Ba₂Fe₆Co₂Si₄C (space group C2/m); ML-DFT-r2SCAN; shear elastic modulus 47.5 GPa
interface between Ta₂AlC and InP(110); ML-DFT-r2SCAN; interfacial energy σ 0.50 J/m^2
YMg₃Zn (space group P2₁/m), Zn/Mg site exchange, charge: 0; ML-DFT-r2SCAN; swap energy ΔE_swap for two nearby atoms 0.19 eV
Sr0.5Pb0.5ZrO3/LaSc0.75Lu0.25O3 on SrTi0.25Ge0.75O3(001); an ML model of a dielectric-dependent hybrid with spin–orbit coupling (remark: this method failed a lab check); CBO (second layer relative to the first layer) 1.51 eV
β-Al₀.₂₅In₀.₂₅Ga₁.₅O₃/β-(AlₓGa₁₋ₓ)₂O₃ (x = 0.25) heterostructure grown on β-Al₀.₂₅In₀.₂₅Ga₁.₅O₃(001); an ML model of a dielectric-dependent hybrid with spin–orbit coupling (remark: this method failed a lab check); CBO (second layer relative to the first layer) 0.32 eV
Cs2LiGdI6 (space group P-3m1); ML-r2SCAN+rVV10; electron effective mass m* 10.7 m_0
CaCuBi (space group P6₃/mmc); ML-DFT-r2SCAN; ΔEf -0.57 eV/atom
copper gallium telluride (CuGaTe₂) (space group I4̄2d), Cd(Cu); ML-r2SCAN+rVV10 with HSE06 band edges (remark: further charges may be stable); (0/-) charge transition level above the VBM 1.34 eV